Estimates, from a fitted model

For each compound: ML-estimated direct gap [electron volts]; ML-estimated total thermal conductivity [W m⁻¹ K⁻¹]; ML-estimated Debye characteristic temperature [kelvins]; ML-estimated formation energy [eV/atom]
calcium magnesium platinum oxide (Ca₃MgPtO₆): 3.90 2.52 480 -2.60
La₂BrON₃: 3.09 2.98 279 -1.88
K2HgTe2 (Ibam): 1.84 0.66 128 -0.83
In3CCl5: 3.73 1.04 155 -0.87
Cd2PdC2: 1.75 15.8 269 0.32
hafnium tin sulfide (Hf₃SnS₈): 2.22 3.64 233 -1.44
Nd₂SbCuS₅ (Pnma, no. 62): 1.80 0.89 285 -1.46
cesium silver mercury chloride (Cs₄Ag₂HgCl₇): 3.67 0.300 130 -1.59
ScTe₀.₅IS₀.₅: 1.67 1.77 186 -1.61
europium cerium copper selenide (EuCeCuSe₃): 1.63 1.21 216 -1.77
cadmium nitride (Cd₃N₂): 0.42 6.5 279 0.25
Nd₂Fe₃Ge₄O₁₄: 2.71 2.35 417 -2.26
Cs₃NaSiO₄: 4.78 0.64 217 -2.31
barium nitride (Ba₃N₂): 0.93 1.12 164 -0.67
GeS₀.₅Te₀.₅ (Pnma, no. 62): 0.97 1.03 207 -0.24
beryllium mercury arsenide (BeHg₂As₂): 0.66 2.00 173 -0.02
beryllium nickel tungsten oxide (BeNi₂W₂O₉): 3.24 3.40 469 -2.06
YOBr: 5.82 3.88 261 -3.31
MoN2 (R-3m): 1.74 55 663 -0.22
IrGe₃P₃: 1.61 10.4 431 -0.44
In₅GaB₄P₁₀: 1.86 6.9 396 -0.20
zirconium aluminum platinum carbide (Zr₃Al₁₆Pt₃C₁₈): 1.50 9.3 601 -0.41
lithium beryllium gallium nitride (LiBeGaN₂): 4.64 12.9 737 -0.89
La0.02Sm0.98N: 1.14 4.97 423 -1.73